These calculated values have been blurred a little, so none is exact.

Approximate HSE06 hybrid DFT puts the Eb (neutral pair from neutral constituents, > 0 is attractive) for interstitial F next to interstitial F in diamond cubic Si (Fd-3m) at about 2.25 eV.
Within the approximate HSE06 hybrid DFT approximation, the Eb (neutral pair from neutral constituents, > 0 is attractive) for the P-Re pair (P_S–Re_Mo) in molybdenite (molybdenum disulfide) (No. 194) (remark: the donor level of Re_Mo is probably too deep) takes the value about 1.53 eV.
Entry for the H-O pair (H_i–O_i) in quartz (silica) (No. 154): approximate HSE06 hybrid DFT Eb (neutral pair from neutral constituents, > 0 is attractive) = 3.5 eV.
The approximate HSE06 hybrid DFT functional places the Eb (neutral pair from neutral constituents, > 0 is attractive) for N on C's site next to a vacancy of C in 4H-SiC (P63mc) at about 1.98 eV.
Entry for the Si-Si pair (Si_Ge–Si_Ge) in Ge (germanium): approximate HSE06 hybrid DFT Eb (neutral pair from neutral constituents, > 0 is attractive) = -0.01 eV.
The short answer is that the approximate HSE06 hybrid DFT Eb (neutral pair from neutral constituents, > 0 is attractive) for the vacancy-F pair (v_Si–F_i) in zinc blende Si0.5Ge0.5 (No. 216, atomically ordered alloy) (remark: v_Si–F_i(0) can rearrange into a lower defect; F_i can rearrange into a lower defect) is 2.10 eV.
Approximate HSE06 hybrid DFT Eb (neutral pair from neutral constituents, > 0 is attractive) for Sn on Ge's site next to a vacancy of Ge in zinc-blende SiGe (F-43m, an ordered alloy) (remark: Sn_Ge–v_Ge(0) can rearrange into a lower defect; Sn_Ge(0) can rearrange into a lower defect; v_Ge(0) can rearrange into a lower defect): 0.39 eV.
For the Al-Sn pair (Al_Ge–Sn_Ge) in Ge (germanium), approximate HSE06 hybrid DFT gives the Eb (neutral pair from neutral constituents, > 0 is attractive) as about -0.36 eV.
In the approximate HSE06 hybrid DFT description of the N-N pair (N_Si–N_i) in Si (silicon), the Eb (neutral pair from neutral constituents, > 0 is attractive) is about 2.61 eV.
With exchange and correlation described by approximate HSE06 hybrid DFT, the Eb (neutral pair from neutral constituents, > 0 is attractive) for the Si-W pair (Si_Hf–W_Hf) in baddeleyite-type hafnium oxide is about 0.14 eV.
For the C-vacancy pair (C_Ge–v_Ge) in Ge (germanium), the Eb (neutral pair from neutral constituents, > 0 is attractive) at the approximate HSE06 hybrid DFT level of theory is about -0.03 eV.
In this work, the Eb (neutral pair from neutral constituents, > 0 is attractive) for the N-Si pair (N_O–Si_La) in A-type lanthanum oxide at the approximate HSE06 hybrid DFT level is about 3.20 eV.
Going by approximate HSE06 hybrid DFT, the Eb (neutral pair from neutral constituents, > 0 is attractive) for Hf on Al's site next to Zr on Al's site in α-Al2O3 (R-3c) should be about 1.84 eV.
Evaluating the Eb (neutral pair from neutral constituents, > 0 is attractive) for the C-N pair (C_Si–N_i) in 4H-silicon carbide (remark: C_Si–N_i(0) can rearrange into a lower defect; C_Si–N_i can rearrange into a lower defect; N_i can rearrange into a lower defect) with approximate HSE06 hybrid DFT gives 1.4 eV.
For Li on Zn's site next to a vacancy of Ga in InGaZnO4 (P2/m, an ordered alloy) (remark: Li_Zn–v_Ga(0) can rearrange into a lower defect; Li_Zn–v_Ga can rearrange into a lower defect; the host may rearrange around v_Ga(0); v_Ga can rearrange into a lower defect), approximate HSE06 hybrid DFT gives the Eb (neutral pair from neutral constituents, > 0 is attractive) as 1.39 eV.
Next is the Al-Mg pair (Al_Ga–Mg_Ga) in beta-gallium oxide (No. 12), where approximate HSE06 hybrid DFT puts the Eb (neutral pair from neutral constituents, > 0 is attractive) at 0.27 eV.
Approximate HSE06 hybrid DFT | B on C's site next to O on C's site in 4H-SiC (P63mc) | Eb (neutral pair from neutral constituents, > 0 is attractive) | about 2.25 eV
